# A fitted model's guesses for real and hypothetical materials

ML-DFT (r2SCAN) run on BaVF7 (space group P21/m) finished: mean electron effective mass = 21.9 electron masses
ML-r2SCAN with HSE06 band edges run on BaSr3TiN4 (space group No. 8), point defect V_N (remark: further charges may be stable) finished: transition level above valence band (+1/0) = 2.14 eV
ML-HSE06+SOC run on junction between Ga0.4375In0.5625As and Ga0.5625In0.4375P (substrate: In0.125Al0.875As(001)) (remark: this method failed a lab check) finished: electron barrier from the first layer into the second = 0.60 eV
ML-DFT (r2SCAN) run on AlFe31 (space group No. 225) finished: bulk modulus = 171 GPa